Surrogate-model predictions

Calculations on one La atom in place of a host Hf atom paired with an interstitial Mn atom at nearest-neighbour distance in HfZrO4 [Pc] (an ordered alloy) with ML-predicted HSE06 (remark: shallow levels aren't counted) yield a -3/-4 thermodynamic level (from VBM) of 5.58 eV.